Machine-learning estimates, not calculations

ML-predicted r²SCAN+rVV10 run on Im-3m K(110) on Pnma MgB4(100) (remark: this method failed a lab check: work of separation) finished: work per unit area to separate the interface into two free surfaces = 1 J/m²
ML-predicted r²SCAN+rVV10 run on P6/mmm YGa2(0001) on Pm-3n Nb3Sn(111) finished: work per unit area to separate the interface into two free surfaces = 3.5 J/m²
ML-predicted r²SCAN+rVV10 run on Pm-3m TiRu(110) on Pm-3m ErMg(111) finished: work per unit area to separate the interface into two free surfaces = 3.1 J/m²
ML-predicted r²SCAN+rVV10 run on Pmmn Cu3Ge(001) on R-3m SrNiF6(11-20) (remark: this method failed a lab check: work of separation) finished: work per unit area to separate the interface into two free surfaces = 1.6 J/m²
ML-predicted r²SCAN+rVV10 run on tetragonal RuO2(100)/cubic RuAl(100) interface finished: work per unit area to separate the interface into two free surfaces = 3.7 J/m²
ML-predicted r²SCAN+rVV10 run on P63mc Ru7B3(10-10) on R-3m B(01-12) (remark: this method failed a lab check: work of separation) finished: work per unit area to separate the interface into two free surfaces = 4.5 J/m²
ML-predicted r²SCAN+rVV10 run on P63/mmc Pt2B(0001) on F-43m AlAs(111)A (remark: this method failed a lab check: work of separation) finished: work per unit area to separate the interface into two free surfaces = 2.3 J/m²
ML-predicted r²SCAN+rVV10 run on hexagonal Ti3Se4(10-10)/cubic Ca(111) interface finished: work per unit area to separate the interface into two free surfaces = 1.5 J/m²
ML-predicted r²SCAN+rVV10 run on cubic AlSb(110)/cubic RbCaF3(100) interface finished: work per unit area to separate the interface into two free surfaces = 0.6 J/m²
ML-predicted r²SCAN+rVV10 run on trigonal Ti3O(10-10)/hexagonal Pt2B(0001) interface finished: work per unit area to separate the interface into two free surfaces = 4.3 J/m²
ML-predicted r²SCAN+rVV10 run on cubic ScS(100)/cubic ZrRh3(100) interface finished: work per unit area to separate the interface into two free surfaces = 2.9 J/m²
ML-predicted r²SCAN+rVV10 run on Fm-3m ScSb(100) on I4/mmm Pa(110) finished: work per unit area to separate the interface into two free surfaces = 2 J/m²